Estimates from a network trained on simulations for possibly hypothetical materials (not calculations):

## trigonal Ti<sub>2</sub>SnO<sub>6</sub> (titanium tin oxide) (space group P-31m, trigonal)
ML-r2SCAN results
isotropic average of the lattice thermal conductivity tensor at room temperature without isotopic disorder (phonon Boltzmann equation, r2SCAN meta-GGA): 8.5 W/m·K

## trigonal K<sub>3</sub>Ga<sub>3</sub>Sn<sub>6</sub>Bi<sub>4</sub>O<sub>24</sub> (space group P-31m, trigonal)
ML-r2SCAN results
electron effective mass m*: 0.61 m₀

## monoclinic NaMoO<sub>3</sub>(OH) (space group P2<sub>1</sub>/c, monoclinic)
ML-r2SCAN results
enthalpy of formation: -1.92 eV atom⁻¹

## amorphous Si51Y49 oxide
ML-r2SCAN results
remark: a learned potential made the glass
formation energy E<sub>f</sub>: -3.36 eV atom⁻¹

## perovskite BiInO<sub>3</sub> (space group Pna2<sub>1</sub>, orthorhombic), H at an interstitial site (H<sub>i</sub>), in the growth environment that most promotes this defect
ML-r2SCAN with HSE06 band edges results
remark: further charges may be stable
formation energy ΔE<sub>f</sub> with the Fermi level at the center of the bandgap: 0.83 eV

## hexagonal Cu(BrO<sub>3</sub>)<sub>2</sub> (space group P-6m2, hexagonal)
ML-r2SCAN+rVV10 results
shear modulus G: 15.6 GPa

## Cs2AgF8 (space group C2/m), (110) surface
an ML model of the study of adsorption in HSE06 (starting from r2SCAN's structures) results
adsorption energy E<sub>ads</sub> of CO calculated with the HSE06 hybrid functional: -0.27 eV

## amorphous aluminum strontium oxide (Sr/(Al+Sr) = 0.06)
an ML model of a learned potential results
volumetric mass density: 3.06 g cm⁻³

## P6<sub>4</sub>22 TaSi<sub>2</sub>(0001) on Pnma LaInO<sub>3</sub>(100)
ML-r2SCAN+rVV10 with HSE06 band edges results
remark: this method failed a lab check
E<sub>c</sub> − E<sub>F</sub> at the interface: 0.99 eV

## tetragonal LiFe<sub>2</sub>As<sub>2</sub> (lithium iron arsenide) (space group I4/mmm, tetragonal)
ML-r2SCAN results
enthalpy of formation: -0.27 eV atom⁻¹

## IrTe<sub>2</sub>–1L MoS<sub>2</sub> interface
ML-r2SCAN+rVV10 with HSE06 band edges results
remark: this method failed a lab check
E<sub>c</sub> − E<sub>F</sub> at the interface: 0.79 eV

## monoclinic Co-Os-Hf compound CoOsHf<sub>2</sub>(100) surface (space group P2<sub>1</sub>, monoclinic)
ML-r2SCAN results
hydrogen adsorption energy calculated with the r²SCAN functional: -1.01 eV

## tetragonal CuZn<sub>2</sub>PS (space group P4<sub>2</sub>/nmc, tetragonal)
ML-HSE06 results
predicted energy gap: 1.24 eV

## a-SnGeZnSiO<sub>x</sub> (Sn:Ge:Zn:Si = 29:29:22:20)
ML-r2SCAN+rVV10 results
remark: a learned potential made the glass
elastic modulus: 83 GPa

## rhombohedral RbAgSn<sub>2</sub>Cl<sub>6</sub> (rubidium silver tin chloride) (space group R3, rhombohedral)
ML-r2SCAN+rVV10 results
electron effective mass m*: 1.39 m₀

## rhombohedral YCoTe<sub>2</sub> (yttrium cobalt telluride) (space group R-3m, rhombohedral), neutral Te monovacancy (VTe), Te-rich regime
ML-r2SCANh results
formation enthalpy: 3.32 eV

## monoclinic Ti<sub>15</sub>WO<sub>32</sub> (titanium tungsten oxide) (space group C2, monoclinic)
ML-r2SCANh results
predicted energy gap: 0.85 eV

## tetragonal Ba-Au-In-Bi compound Ba<sub>2</sub>Au<sub>3</sub>In<sub>4</sub>Bi (space group P-4m2, tetragonal)
ML-r2SCAN results
plasma energy ħω_p: 3.76 eV

## Pnnm InS(010) on Fd-3m C(111)
ML-r2SCAN+rVV10 results
remark: this method failed a lab check
separation work: 3.34 J m-2

## amorphous Ta68Mo32 oxide
ML-r2SCAN results
remark: a learned potential made the glass
static dielectric constant: 18.1

## cubic Ta (space group Im-3m, cubic), dilute Mg impurity
ML-r2SCAN results
ΔH<sub>sol</sub> (elemental solute reference): 1.17 eV

## C2/m Sc<sub>2</sub>Si<sub>2</sub>O<sub>7</sub>(010) with a F-43m AlSb(111)A overlayer
ML-r2SCAN+rVV10 with HSE06 band edges results
VBM of AlSb relative to Sc<sub>2</sub>Si<sub>2</sub>O<sub>7</sub>: 4.52 eV

## Sc3Pt8Ir (space group R3m), Pt migration by the vacancy mechanism, path: the easiest
ML-r2SCAN on a learned potential's paths results
migration energy ΔE<sub>m</sub>: 1.43 eV

## Zr–Fe–B metallic glass (69 at.% Zr, 6 at.% Fe and 25 at.% B)
ML-r2SCAN results
remark: a learned potential made the glass
ΔE<sub>f</sub>: -0.14 eV atom⁻¹